lithium chloride (100) deposited on tribarium silicate (001) / ML-r2SCAN+rVV10 with HSE06 band edges / valence band offset E$_v$(LiCl) − E$_v$(Ba$_3$SiO$_5$) -2.99 eV
trigonal beryllium sulfide (BeS) in P3$_2$21 / ML-r2SCAN+rVV10 / mean linear CTE at 300 K 7.8 ppm/K
monoclinic Y$_2$ZnGeSb$_4$O$_{16}$ in P2$_1$/c / ML-r²SCAN / total (electronic + ionic) dielectric constant 13.4
calcium oxide (100) deposited on strontium oxide (100) / ML-r2SCAN+rVV10 with HSE06 band edges / valence band offset E$_v$(CaO) − E$_v$(SrO) -0.10 eV
Ba$_2$TiSi$_2$O$_8$(100) deposited on RbLaO$_2$(0001) / ML-r2SCAN+rVV10 with HSE06 band edges / valence band offset E$_v$(Ba$_2$TiSi$_2$O$_8$) − E$_v$(RbLaO$_2$) -3.32 eV
YCu$_2$/3C-SiC(100) stack / ML-r2SCAN with HSE06 band edges (remark: this method failed a lab check) / n-type barrier height 0.48 eV
La$_x$Y$_{1-x}$LuO$_3$ (x = 0.5)/strontium stannate interface on LaSc$_{0.25}$In$_{0.75}$O$_3$(001) / an ML model of a dielectric-dependent hybrid with spin–orbit coupling (remark: this method failed a lab check) / conduction band offset E$_c$(SrSnO$_3$) − E$_c$(La$_{0.5}$Y$_{0.5}$LuO$_3$) -3.47 eV
tetragonal Ba$_2$ZnO$_2$BrCl in I4mm / ML-HSE06 / predicted bandgap 3.34 eV
orthorhombic Sc$_2$HfS$_5$ in Cmcm / ML-r²SCAN (remark: without LO-TO splitting) / highest Γ-point phonon frequency 392 cm⁻¹
monoclinic TlAlBr$_4$ in P2/c / ML-r2SCAN+rVV10 / hole effective mass m$_h$* 2.12 mₑ
hexagonal Ni$_3$AlP$_3$(10$\bar{1}$0) surface in P6$_3$/m / ML-r²SCAN / surface energy σ 0.84 J/m²
Ba3NF3 in P21/m, C on N's site / ML-HSE06 (remark: further charges may be stable) / (+1/0) level relative to the valence band maximum 0.96 eV
BaAl9Sn4 in I4/mcm, (001) surface / an ML model of the study of adsorption in HSE06+D4 (starting from r2SCAN's structures) / H* adsorption energy ΔE$_{ads}$ (hybrid DFT, HSE06+D4) -0.07 eV
rhombohedral Ge$_2$SiS$_6$(0001) surface in R$\bar{3}$m, from the bulk band edges / ML-r2SCAN+rVV10 / ionization potential (IP) 6.56 eV
orthorhombic Li$_2$VS$_2$(PS$_4$) in Pna2$_1$ / ML-r²SCAN (remark: without LO-TO splitting) / highest Γ-point phonon frequency 623 cm⁻¹
trigonal MnTcBr$_6$ in P$\bar{3}$1m / ML-HSE06 / predicted bandgap 2.29 eV
In$_{0.1875}$Ga$_{0.8125}$As$_{0.5625}$P$_{0.4375}$/GaAs$_{1-x}$P$_x$ (x = 0.5) interface on GaAs(110) / ML-HSE06 with spin–orbit coupling (remark: this method failed a lab check) / valence band offset E$_v$(In$_{0.1875}$Ga$_{0.8125}$As$_{0.5625}$P$_{0.4375}$) − E$_v$(GaAs$_{0.5}$P$_{0.5}$) 0.00 eV
KNa2P3O9 in P-1, K on Na's site, in the growth that favours it most / ML-r2SCAN with HSE06 band edges (remark: further charges may be stable) / formation energy with the Fermi level at midgap 0.29 eV
Mn4CoNi7N8 in P63/mmc / ML-r²SCAN / compression modulus 205 GPa
rhombohedral Na$_2$Al$_2$B$_5$O$_4$F$_{15}$ in R$\bar{3}$ / ML-r²SCAN / total (electronic + ionic) dielectric constant 4.53
TeO$_2$–GeO$_2$ glass (69 mol% TeO$_2$, 31 mol% GeO$_2$) / ML-r2SCAN with HSE06's shift (remark: a learned potential made the glass; this method failed a lab check) / predicted optical band gap (Tauc) 3.77 eV
ScHfAg2Sn2 in P3m1 / ML-PBEsol / modulus of rigidity 41.9 GPa
film of crystalline triniobium aluminide on amorphous hafnium oxide / ML-r²SCAN (remark: a learned potential made the glass) / rigid work of separation 2.79 J/m²
β-Al$_{0.5}$In$_{0.25}$Ga$_{1.25}$O$_3$/β-(Al$_x$Ga$_{1-x}$)$_2$O$_3$ (x = 0.75) interface on β-Ga$_2$O$_3$(010) / an ML model of a dielectric-dependent hybrid with spin–orbit coupling (remark: this method failed a lab check) / conduction band offset E$_c$(β-Al$_{1.5}$Ga$_{0.5}$O$_3$) − E$_c$(β-Al$_{0.5}$In$_{0.25}$Ga$_{1.25}$O$_3$) 1.24 eV